# Machine-learning estimates (not simulated directly)

ML-r2SCAN with HSE06 band edges run on Pd2Ga on a diamond (001) substrate (remark: this method failed a lab check) finished: ΦBn = 4.48 eV
ML-r2SCAN with HSE06 band edges run on ScRh3 on an InAlP2 (001) substrate (remark: this method failed a lab check) finished: ΦBn = 0.94 eV
ML-r2SCAN with HSE06 band edges run on AuZn on an AlSb (001) substrate (remark: this method failed a lab check) finished: ΦBn = 1.07 eV
ML-r2SCAN with HSE06 band edges run on MoP on Si(001) (remark: this method failed a lab check) finished: ΦBn = 0.48 eV
ML-r2SCAN with HSE06 band edges run on ZrN on a Si (001) substrate (remark: this method failed a lab check) finished: ΦBn = 0.49 eV
ML-r2SCAN with HSE06 band edges run on ScNi2 on a β-Ga2O3 (100) substrate (remark: this method failed a lab check) finished: ΦBn = 0.09 eV
ML-r2SCAN with HSE06 band edges run on TiAl3 on a Si (111) substrate, with segregated As (remark: this method failed a lab check) finished: ΦBn = 0.36 eV
ML-r2SCAN with HSE06 band edges run on ScPd on AlGaN2(0001) (remark: this method failed a lab check) finished: ΦBn = 1.54 eV
ML-r2SCAN with HSE06 band edges run on Mo2N on InAlAs2(110) (remark: this method failed a lab check) finished: ΦBn = 0.47 eV
ML-r2SCAN with HSE06 band edges run on Ag3In on an InAlAs2 (110) substrate (remark: this method failed a lab check) finished: ΦBn = 0.72 eV
ML-r2SCAN with HSE06 band edges run on AuSn on a CdZnTe2 (001) substrate (remark: this method failed a lab check) finished: ΦBn = 0.66 eV
ML-r2SCAN with HSE06 band edges run on RhBi on an AlN (10-10) substrate (remark: this method failed a lab check) finished: ΦBn = 3.22 eV
ML-r2SCAN with HSE06 band edges run on Pd5B2 on a GaAs (001) substrate (remark: this method failed a lab check) finished: ΦBn = 0.72 eV
ML-r2SCAN with HSE06 band edges run on CaAl2 on an α-Ga2O3 (0001) substrate (remark: this method failed a lab check) finished: ΦBn = -0.08 eV
ML-r2SCAN with HSE06 band edges run on ScNi2Ga on H-terminated diamond(111) (remark: this method failed a lab check) finished: ΦBn = 4.44 eV
ML-r2SCAN with HSE06 band edges run on Cu2Sb on a Ga2AsSb (001) substrate (remark: this method failed a lab check) finished: ΦBn = 0.16 eV
ML-r2SCAN with HSE06 band edges run on WN on an InAlAs2 (110) substrate (remark: this method failed a lab check) finished: ΦBn = 0.38 eV
ML-r2SCAN with HSE06 band edges run on ZrGa on an O-terminated diamond (111) substrate (remark: this method failed a lab check) finished: ΦBn = 3.81 eV
ML-r2SCAN with HSE06 band edges run on Mo3Si on a BP (110) substrate (remark: this method failed a lab check) finished: ΦBn = 1.30 eV
ML-r2SCAN with HSE06 band edges run on Sc3CoC4 on an AlN (10-10) substrate (remark: this method failed a lab check) finished: ΦBn = 2.56 eV
ML-r2SCAN with HSE06 band edges run on AuCu on ZnO(000-1) (remark: this method failed a lab check) finished: ΦBn = 0.74 eV
ML-r2SCAN with HSE06 band edges run on VB2 on an AlGaN2 (0001) substrate (remark: this method failed a lab check) finished: ΦBn = 2.26 eV
ML-r2SCAN with HSE06 band edges run on NbSi2 on AlGaSb2(001) (remark: this method failed a lab check) finished: ΦBn = 0.49 eV
ML-r2SCAN with HSE06 band edges run on IrSn on a GaN (0001) substrate (remark: this method failed a lab check) finished: ΦBn = 1.00 eV